Estimated by a model fitted to DFT

| compound | case | theory | result |
|---|---|---|---|
| quartz-type GeO2 | Mn interstitial [0] | surrogate r2SCAN | migration energy 0.53 eV |
| 3C-SiC | Ni interstitial, q = +1 | ML-r2SCAN | migration barrier 1.91 eV |